Estimated by a model fitted to DFT

formula	theory	work per unit area to separate the interface into two free surfaces [J m⁻²]
Zr₃Te(110)/Sn(100) junction	surrogate r²SCAN+rVV10	3.1
Nb₃Si₂(110)/YbPd(110) junction	surrogate r²SCAN+rVV10	3.4